AlTaAsO6 (P42nm) by ML-HSE06 hybrid DFT → ε∞ 4.71
Ge24S41Se8Si27 glass by ML-r2SCAN+D3 (remark: a learned potential made the glass) → energy of formation -0.29 eV/atom
La3YGa3Ge4Pt3(102) slab (P21/m) by ML-r2SCAN meta-GGA → surface energy per unit area 1.12 J/m2
Al5Cd2Si2P9 (P-43m) by ML-HSE06 hybrid DFT → predicted Eg 2.14 eV
tetragonal KAlF4(001)/cubic BaSe(100) interface by ML-r2SCAN+rVV10 with HSE06 band edges → valence band lineup (KAlF4 measured from BaSe) -4.07 eV
Hg4S3Se (Pmn21) by ML-r2SCAN+rVV10 (remark: without LO-TO splitting) → highest-frequency Γ mode without LO–TO splitting 276 1/cm
MgTa2F12 (P-1), Mg hopping between interstitial positions, ion charge: 2, path: the easiest by ML-r2SCAN+rVV10 on a learned potential's paths → activation barrier for hopping 1.53 eV
Ca3Ti2O7 (I4/mmm) by ML-r2SCANh → static dielectric constant 136
Li3Cu3As2PO12 (Pna21) by ML-r2SCAN meta-GGA (remark: without LO-TO splitting) → highest-frequency Γ mode without LO–TO splitting 1060 1/cm
Lu2Te2Al (Cmmm) by ML-r2SCAN meta-GGA → shear elastic modulus 31.9 GPa
As(01-12)–1L-ZrS3 interface by ML-r2SCAN+rVV10 with HSE06 band edges (remark: this method failed a lab check) → n-type barrier height 0.16 eV
AuGa2/AlGaN2(0001) by ML-r2SCAN meta-GGA → areal energy density of the interface 1.24 J/m2
MnSc2Se2S2 (Imma) by ML-r2SCAN meta-GGA → optical dielectric constant calculated with r2SCAN 7.79
ZnInBrCl2 (P21/m) by ML-r2SCAN+rVV10 → effective mass of holes 1.64 m₀
Ac2Si3Ge (P213) by ML-r2SCAN meta-GGA → shear elastic modulus 29.2 GPa
C4H14F5N2Sc (Ibam) by ML-HSE06 hybrid DFT → predicted Eg 8.53 eV
Mn3TcRu2 (Cmmm) by ML-r2SCAN meta-GGA → formation energy -0.09 eV/atom
CuAu(101) on ThO2(111) (fluorite structure) by ML-r2SCAN+rVV10 with HSE06 band edges → n-type barrier height 2.87 eV
Ba4PtS3(211) slab (Pm-3m) by ML-r2SCAN meta-GGA → surface energy per unit area 0.57 J/m2
Rb2KScBr6 (P21/c) by ML-r2SCAN+U+rVV10 → predicted Eg 3.95 eV
Lu2NiO4 (Cmc21), at 300 K by ML-r2SCAN+U → lattice thermal conductivity without isotope scattering 7.4 W m⁻¹ K⁻¹
La0.83Ta0.17O1.67 glass by ML-r2SCAN with HSE06's shift (remark: a learned potential made the glass; this method failed a lab check) → predicted Tauc gap 5.01 eV
LiSi5Ir6(323) slab (Immm) by ML-r2SCAN meta-GGA → E_vac − EF 4.73 eV
ZnxMg1−xSe (x = 0.875)/GaP heterojunction grown on Zn0.9375Cd0.0625Se(001) by ML-HSE06 + spin-orbit coupling (remark: this method failed a lab check) → conduction band lineup (GaP measured from Zn0.875Mg0.125Se) -0.06 eV
K4MgP2(10-14) slab (R-3m) by ML-r2SCAN meta-GGA → surface energy per unit area 0.27 J/m2
CaSc6Al8Cu5Ni (P-42m) by ML-r2SCAN meta-GGA → formation energy -0.44 eV/atom
trirutile-type Bi2MgO6(110)/cubic ZnSe(110) interface by ML-r2SCAN+rVV10 (remark: this method failed a lab check) → work of separation per unit area 1.29 J/m2
Si0.9Sc0.1O1.95 glass by ML-r2SCAN meta-GGA (remark: a learned potential made the glass) → energy of formation -2.97 eV/atom
hexagonal YCu5(0001) deposited on tetragonal ZnGeAs2(110) by ML-r2SCAN+rVV10 with HSE06 band edges (remark: this method failed a lab check) → n-type barrier height 0.51 eV
Ru(10-10)–1L-WSSe (S side down) interface by ML-r2SCAN+rVV10 with HSE06 band edges (remark: this method failed a lab check) → n-type barrier height 0.71 eV
Ge36S47Si17 glass by an ML model of a learned potential → mass per unit volume 2.80 g/cc
Tl2Cu2S3 (Pnma), Pb-for-Tl substitution, in the growth that favours it most by ML-r2SCAN+rVV10 with HSE06 band edges (remark: further charges may be stable) → midgap formation energy 0.40 eV